{"formula": "KTlHg2Se4", "sg": "I222, No. 23", "case": "(010)-oriented surface", "xc": "ML-DFT-r2SCAN", "ionization potential (IP) [eV]": 6.10}
{"formula": "Be3SiO5", "sg": "Cmmm", "case": "(010) surface", "xc": "ML-r2SCAN+rVV10", "ionization potential (IP) [eV]": 7.44}
{"formula": "indium oxyhydroxide", "sg": "Cmc21, No. 36", "case": "(010)-oriented surface", "xc": "ML-r2SCAN+rVV10", "ionization potential (IP) [eV]": 5.61}
{"formula": "Cr(BO3)2", "sg": "Cmc21, No. 36", "case": "(010)-oriented surface", "xc": "ML-r2SCAN+U", "ionization potential (IP) [eV]": 8.32}